* orthorhombic YHfIr4Si2 (Amm2): ML-r²SCAN states at the Fermi level 0.52 per eV per atom